# Neural-network predictions for materials that may not exist (not calculations)

At the ML-r2SCAN+rVV10 level, Y4TiTe2S7 (P21) shows a cohesive energy including spin-orbit coupling of 5.31 eV/atom.
At the ML-DFT (r2SCAN) level, ScRhIrZn (Pmmm) shows a cohesive energy including spin-orbit coupling of 5.04 eV/atom.
According to ML-DFT (r2SCAN), Bi25VO40 (C2) has a cohesive energy including spin-orbit coupling of 3.65 eV/atom.
At the ML-r2SCAN+rVV10 level, InSi4As5 (R3m) shows a cohesive energy including spin-orbit coupling of 3.73 eV/atom.
According to ML-DFT (r2SCAN), V2IrZn8 (C2/m) has a cohesive energy including spin-orbit coupling of 2.66 eV/atom.
According to ML-r2SCAN+rVV10, GdI2 (P-3m1) has a cohesive energy including spin-orbit coupling of 3.66 eV/atom.
At the ML-DFT (r2SCAN) level, HfZrAu2Ga2 (R3m) shows a cohesive energy including spin-orbit coupling of 4.70 eV/atom.
According to ML-DFT (r2SCAN), MgHf2Ni4Si4 (Immm) has a cohesive energy including spin-orbit coupling of 5.30 eV/atom.
According to ML-DFT (r2SCAN), TiNi4Au4 (I4/mmm) has a cohesive energy including spin-orbit coupling of 4.28 eV/atom.
According to ML-DFT (r2SCAN), CrPd6Au (P4/mmm) has a cohesive energy including spin-orbit coupling of 4.10 eV/atom.
According to ML-r2SCAN+rVV10, RbLiReCl6 (P-31c) has a cohesive energy including spin-orbit coupling of 3.52 eV/atom.
At the ML-DFT (r2SCAN) level, SrSc2Ir (R-3m) shows a cohesive energy including spin-orbit coupling of 4.55 eV/atom.